Estimates for ideal, clean interfaces

Calculations on P4/mmm MnPt(001) on I-42d MgSiAs2(001) with ML-estimated r2SCAN+rVV10 (remark: this method failed a lab check: work of separation) yield a work of separation of 2.4 J m-2. With ML-estimated r2SCAN+rVV10, we obtain for Im-3m V(111) on R3m MoS2(0001) (remark: this method failed a lab check: work of separation) a work of separation of 2.2 J m-2. Calculations on orthorhombic PtSi(011) deposited on monoclinic Pb2O3(10-2) with ML-estimated r2SCAN+rVV10 (remark: this method failed a lab check: work of separation) yield a work of separation of 2.6 J m-2. Calculations on hexagonal PtSn(10-10) deposited on cubic LaS(100) with ML-estimated r2SCAN+rVV10 yield a work of separation of 1.6 J m-2. Calculations on tetragonal Y2BiO2(001) deposited on orthorhombic CaTiO3(010) with ML-estimated r2SCAN+rVV10 (remark: this method failed a lab check: work of separation) yield a work of separation of 2.9 J m-2. With ML-estimated r2SCAN+rVV10, we obtain for orthorhombic FeAl6(100) deposited on antifluorite Mg2Si(110) (remark: this method failed a lab check: work of separation) a work of separation of 1.5 J m-2. With ML-estimated r2SCAN+rVV10, we obtain for P4/mmm TiAl(101) on P-4m2 AlGaAs2(112) [zincblende (110)] (remark: this method failed a lab check: work of separation) a work of separation of 1.8 J m-2. Calculations on cubic TmAu(100) deposited on cubic TmMg(100) with ML-estimated r2SCAN+rVV10 yield a work of separation of 2.9 J m-2. With ML-estimated r2SCAN+rVV10, we obtain for rock-salt MgO(100) deposited on tetragonal FeGa3(001) a work of separation of 0.8 J m-2. Calculations on orthorhombic SrNbO3(100) deposited on L21 Co2FeAl(110) with ML-estimated r2SCAN+rVV10 yield a work of separation of 2.8 J m-2. Calculations on orthorhombic Mo2C(010) deposited on L12 ThRh3(111) with ML-estimated r2SCAN+rVV10 yield a work of separation of 4.3 J m-2. Calculations on trigonal La2O3(0001) deposited on trigonal Ho2O2Se(0001) with ML-estimated r2SCAN+rVV10 yield a work of separation of 2 J m-2. With ML-estimated r2SCAN+rVV10, we obtain for hexagonal Cr2AlC(10-10) deposited on tetragonal SrNb4O6(001) a work of separation of 1.1 J m-2. With ML-estimated r2SCAN+rVV10, we obtain for hexagonal Hf5Al3N(10-10) deposited on cubic LaSn3(110) a work of separation of 2.6 J m-2. With ML-estimated r2SCAN+rVV10, we obtain for cubic Ir3Ge7(100) deposited on tetragonal Ba2Nb5O9(001) a work of separation of 1.4 J m-2. With ML-estimated r2SCAN+rVV10, we obtain for Fm-3m NaF(100) on Fm-3m LaP(100) a work of separation of 0.4 J m-2. With ML-estimated r2SCAN+rVV10, we obtain for tetragonal BaZrN2(001) deposited on pyrite-type RuTe2(100) a work of separation of 0.7 J m-2. With ML-estimated r2SCAN+rVV10, we obtain for fcc Cu(100) deposited on tetragonal Nb3Si(100) a work of separation of 3.5 J m-2.